Machine-learning estimates, not calculations

1. 3C-SiC (F4̄3m, No. 216), interstitial manganese adjacent to interstitial vanadium: estimated HSE06 (remark: shallow levels aren't counted) (3+/2+) level relative to the valence band maximum 0.4 eV
2. cubic ZnS, gallium-tungsten pair (Ga_Zn–W_Zn): estimated HSE06 (remark: shallow levels aren't counted) (0/-) level relative to the valence band maximum 2.95 eV
3. bixbyite In₂O₃, sulfur-zirconium pair (S_O–Zr_In): ML-HSE06 (remark: shallow levels aren't counted) (3+/+) level relative to the valence band maximum 1.26 eV
4. cubic Sc₂O₃, chlorine-magnesium pair (Cl_O–Mg_Sc): ML-predicted HSE06 (remark: shallow levels aren't counted) (2+/0) level relative to the valence band maximum 0.64 eV
5. cubic C (Fd3̄m, No. 227), oxygen-copper pair (O_C–Cuᵢ): surrogate HSE06 (remark: shallow levels aren't counted) (0/-) level relative to the valence band maximum 3.2 eV
6. wurtzite GaN, sodium-phosphorus pair (Na_Ga–P_N): estimated HSE06 (remark: shallow levels aren't counted) (-/2-) level relative to the valence band maximum 1.87 eV
7. monoclinic HfZrO₄ (Pc, No. 7), iodine-tungsten pair (I_O–W_Hf), compositionally ordered alloy: ML-estimated HSE06 (remark: shallow levels aren't counted) (5+/3+) level relative to the valence band maximum 0.7 eV
8. zircon-type HfSiO₄, gallium-titanium pair (Ga_Si–Ti_Si): ML-estimated HSE06 (remark: shallow levels aren't counted) (2+/+) level relative to the valence band maximum 0.02 eV
9. diamond-cubic Ge (Fd-3m), F on Ge's site next to N on Ge's site: ML-predicted HSE06 (remark: shallow levels aren't counted) (+/0) level relative to the valence band maximum 0.53 eV
10. Cu2O (Pn-3m), Al on Cu's site next to interstitial C: surrogate HSE06 (remark: shallow levels aren't counted) (+/0) level relative to the valence band maximum 0.79 eV
11. monoclinic ZrO₂, boron-silicon pair (B_Zr–Si_Zr): surrogate HSE06 (remark: shallow levels aren't counted) (3+/2+) level relative to the valence band maximum 0.24 eV
12. bixbyite Y₂O₃, potassium-fluorine pair (K_Y–Fᵢ): ML-estimated HSE06 (remark: shallow levels aren't counted) (+/0) level relative to the valence band maximum 0.39 eV
13. wurtzite BeO (P6₃mc, No. 186), vacancy-nitrogen pair (V_Be–Nᵢ): ML-HSE06 (remark: shallow levels aren't counted) (2+/+) level relative to the valence band maximum 1.05 eV
14. diamond cubic Si (Fd-3m), vacancy of Si next to interstitial Mn: ML-HSE06 (remark: shallow levels aren't counted) (+/0) level relative to the valence band maximum 0.36 eV
15. monoclinic HfO₂, barium-nitrogen pair (Ba_Hf–Nᵢ): ML-estimated HSE06 (remark: shallow levels aren't counted) (3-/5-) level relative to the valence band maximum 4.17 eV
16. monoclinic InGaZnO₄ (P2/m, No. 10), arsenic-rhenium pair (As_In–Re_Zn), compositionally ordered alloy: ML-estimated HSE06 (remark: shallow levels aren't counted) (5+/4+) level relative to the valence band maximum 1.27 eV